Machine-learning estimates, not calculations

* Fd-3m ZnAl2O4(110) on I4mm Pb2ZrTiO6(100) [perovskite (110)]: ML-r2SCAN+rVV10 ideal work of separation 2.97 J/m2
* P6/mmm YGa2(0001) on Fm-3m Yb(100): ML-r2SCAN+rVV10 ideal work of separation 2.22 J/m2
* In(101) deposited on GeO2(0001) (quartz type): ML-r2SCAN+rVV10 (remark: this method failed a lab check: a work of adhesion's change between two substrates) ideal work of separation 0.37 J/m2
* CdCl2(0001) grown on SrGeTeO6(0001): ML-r2SCAN+rVV10 ideal work of separation 0.3 J/m2
* Im-3m W(110) on Fm-3m ZrO2(111): ML-r2SCAN+rVV10 (remark: this method failed a lab check: work of separation) ideal work of separation 1.77 J/m2
* I4/mmm Pt2Si(112) on P6/mmm YSi2(10-11): ML-r2SCAN+rVV10 ideal work of separation 2.74 J/m2
* YH2(110) grown on Na2Te(110): ML-r2SCAN+rVV10 (remark: this method failed a lab check: work of separation) ideal work of separation 0.89 J/m2
* Pm-3m K3OI(100) on Pbca PdSe2(001): ML-r2SCAN+rVV10 ideal work of separation 0.76 J/m2
* Zr3AlN(001) grown on hexagonal GaN(11-20): ML-r2SCAN+rVV10 (remark: this method failed a lab check: work of separation) ideal work of separation 2.63 J/m2
* Be(0001) deposited on paratellurite-structured TeO2(101): ML-r2SCAN+rVV10 (remark: this method failed a lab check: a work of adhesion's change between two substrates) ideal work of separation 0.96 J/m2
* Fm-3m Co2MnSn(111) on Fm-3m BaF2(111): ML-r2SCAN+rVV10 (remark: this method failed a lab check: work of separation) ideal work of separation 1.16 J/m2
* YOF(0001) grown on MgBe2N2(0001): ML-r2SCAN+rVV10 ideal work of separation 0.49 J/m2